Within ML-r2SCAN, CaCo3O4 (Cm, #8) is found to have a lattice contribution to the thermal conductivity at 300 K (directional average, single isotope per element, r2SCAN + BTE) of 10 W m⁻¹ K⁻¹.
KCl(110) [Fm-3m]/InGaAs2(100) [P-4m2] [zincblende (110)] was studied in ML-r2SCAN+rVV10 (remark: this method failed a lab check), where its interfacial work of separation equals 0.4 J/m2.
Within ML-r2SCAN, SbO2 (antimony(III,V) oxide) (P-1, #2) (remark: without LO-TO splitting) is found to have a top zone-centre optical mode of 788 cm^-1.
the InGaAs2(110)/YSi interface was studied in ML-r2SCAN, where its interfacial energy per unit area (γ_int) equals -0.5 J/m2.
Within ML-r2SCAN, Li4Tl2CrIrF12 (P21/m, #11) is found to have an average electron effective mass of 10 m_e.
Within an ML model of a dielectric-dependent hybrid+SOC, the BaTiO3/LaScO3 heterojunction, pseudomorphic on BaSn0.75Ti0.25O3(001) (remark: this method failed a lab check) is found to have a valence band discontinuity ΔEv (positive if higher in BaTiO3) of 0.3 eV.
LaAu2Ag6 (P4/mmm) was studied in ML-r2SCAN, where its estimated energy band gap equals 0.0 eV.
Within ML-r2SCAN on a learned potential's paths, migration of the Ag vacancy in MgAgAl (Pnma, #62) (path: the easiest) is found to have a migration barrier of 1.0 eV.
the (111) Rh3In surface (I4/mmm, #139) was studied in ML-r2SCAN, where its work function φ equals 4.5 eV.
Within ML-r2SCAN+rVV10, RhAsTe3 (Imm2, #44) is found to have an estimated energy band gap of 0.0 eV.
amorphous In–Ge–Sb–Se (9 at.% In, 11 at.% Ge, 16 at.% Sb and 64 at.% Se) was studied in ML-r2SCAN+rVV10 (remark: a learned potential made the glass), where its ΔE_form equals -0.3 eV atom⁻¹.
Zn4Ga4Si3 (P-1, #2) was studied in ML-r2SCAN, where its elastic shear modulus equals 26 GPa.
Within ML-r2SCAN+rVV10, BaCeO3(010) [Pnma]/Bi2Al4O9(001) [Pbam] (remark: this method failed a lab check) is found to have an interfacial work of separation of 1.1 J/m2.
Within ML-r2SCAN+rVV10 with HSE06 band edges, a v(S) center in K2S (dipotassium sulfide) (Fm-3m, #225) (in the growth limit that most favours this defect) (remark: further charges may be stable) is found to have a defect formation energy with EF halfway between the VBM and CBM of -0.1 eV.
the (100) EuHfS3 surface (Pnma, #62) was studied in ML-r2SCAN, where its ionization potential (IP) equals 4.0 eV.
Within ML-HSE06+SOC, the Al0.625In0.375As/Zn0.6875Mg0.3125S0.875Se0.125 heterojunction, pseudomorphic on In0.3125Al0.6875P(001) (remark: this method failed a lab check) is found to have a conduction band discontinuity ΔEc (positive if higher in Zn0.6875Mg0.3125S0.875Se0.125) of 0.0 eV.
Within ML-r2SCAN+rVV10, Sr2TiO4(001) [I4/mmm]/Na2Te(111) [Fm-3m] (remark: this method failed a lab check) is found to have an interfacial work of separation of 0.5 J/m2.
Within ML-r2SCAN+rVV10, BaS(100) [Fm-3m]/La2SiO5(100) [P21/c] (remark: this method failed a lab check) is found to have an interfacial work of separation of 0.8 J/m2.
Within ML-BEEF-vdW, on RPBE's structures, the (100) Y3Co2Si4 surface (C2/m, #12) is found to have an E_ads(O) from BEEF-vdW of -2.5 eV.
the (10-11) Sr6Bi2PSe surface (P3, #143) was studied in ML-RPBE, where its nitrogen adsorption energy calculated with the RPBE functional equals -0.1 eV.
A v(Zr)^× center in ZrGe7 (Cmcm, #63) (zirconium chemical potential at its upper limit) was studied in ML-r2SCAN, where its defect formation energy equals 3.5 eV.
A Si(i) center in Si2O3S (Cmcm, #63) was studied in ML-HSE06 (remark: further charges may be stable), where its transition level ε(+1/0) measured from the VBM equals 3.2 eV.
an amorphous SiO2/HfO2 gate stack with 10.9×10¹⁴ cations/cm² in its 50% Eu–50% Na oxide dipole layer was studied in ML-r2SCAN (remark: a learned potential made the glass; this method failed a lab check; the HfO2 is largely crystalline), where its Vth change equals -1.08 V.
Within ML-r2SCAN+rVV10 with HSE06 band edges, LiF(100) [Fm-3m]/AlP(110) [F-43m] is found to have a valence band discontinuity ΔEv (positive if higher in LiF) of -5.6 eV.